Neural-network predictions for materials that may not exist (not simulated directly):

* amorphous hafnium aluminum scandium oxide (Al/(Hf+Al+Sc) = 0.21, Sc/(Hf+Al+Sc) = 0.13): ML-r2SCAN+rVV10 (remark: a learned potential made the glass) Young's modulus E 151 GPa
* KMg2 (Fd-3m): ML-r²SCAN intraband plasma frequency 5.02 eV
* Li2Ga2Te3As2Se4 (P-1, #2): ML-r2SCAN+rVV10 (remark: without LO-TO splitting) highest Γ-point phonon frequency 340 cm⁻¹
* TlI7 (P-1): ML-r2SCAN+rVV10 static dielectric constant κ 23.5
* P4/mmm TaRu(101) on F-43m GaN(110): ML-r2SCAN+rVV10 with HSE06 band edges (remark: this method failed a lab check) Φ_Bn 0.67 eV
* Te2CdSiS4 (Pmn21), F on Te's site: ML-HSE (remark: further charges may be stable) (+1/0) defect level above the top of the valence band 1.04 eV
* La14YAl (P31m): ML-r²SCAN shear modulus G 15.1 GPa
* Cr3Ir/a-ZrO2: ML-r²SCAN (remark: a learned potential made the glass) work of separation W_sep without relaxation 3.12 J/m^2
* ZrPt3 on BeTe(110): ML-r²SCAN interfacial energy per unit area (γ_int) 1.09 J/m^2
* CaGd3N4 (Pm-3m), Gd migration by the interstitial mechanism, path: the easiest: ML-r2SCAN on a learned potential's paths activation barrier for hopping 1.04 eV
* monolayer WSi2N4 on Nb(110): ML-r2SCAN+rVV10 with HSE06 band edges (remark: this method failed a lab check) Φ_Bn 0.53 eV
* a-Se-Ge-Sb (31 at.% Ge and 15 at.% Sb, balance Se): ML-r2SCAN+rVV10 (remark: a learned potential made the glass) per-atom formation energy -0.14 eV/atom